Crystal	Functional	Remark	Work of separation with slabs frozen at the interface geometry [J m⁻²]
HfSb–amorphous Al2O3 interface, with 4.5 interfacial O atoms per nm²	ML-r2SCAN	a learned potential made the glass	2.55
SrNi–amorphous ZrO2 interface	ML-r2SCAN	a learned potential made the glass	2.55
Sr3Cd–amorphous SiO2 interface	ML-r2SCAN	a learned potential made the glass	2.84
Ba3W–amorphous ZrO2 interface	ML-r2SCAN	a learned potential made the glass	2.93
Sc3Zn–amorphous ZrO2 interface	ML-r2SCAN	a learned potential made the glass	4.66
Y3Re on amorphous SiO2	ML-r2SCAN	a learned potential made the glass	2.96
OsAl3–amorphous HfSiO4 interface	ML-r2SCAN	a learned potential made the glass	1.41
crystalline MoTiN2–amorphous HfO2 interface, with 2 interfacial O atoms per nm²	ML-r2SCAN	a learned potential made the glass	3.54
Mo3Ru on amorphous SiO2	ML-r2SCAN	a learned potential made the glass	1.61
Sn–amorphous HfSiO4 interface	ML-r2SCAN	a learned potential made the glass	0.26
crystalline Ti3TaC4 on amorphous HfO2	ML-r2SCAN	a learned potential made the glass	1.60
BiNi–amorphous SiO2 interface	ML-r2SCAN	a learned potential made the glass	0.04
MoY–amorphous Al2O3 interface	ML-r2SCAN	a learned potential made the glass	3.23
Hf3Be on amorphous HfO2	ML-r2SCAN	a learned potential made the glass	3.87
crystalline TaMnN2–amorphous ZrO2 interface, with 7 interfacial O atoms per nm²	ML-r2SCAN	a learned potential made the glass	4.06
Lu–amorphous ZrO2 interface	ML-r2SCAN	a learned potential made the glass	5.23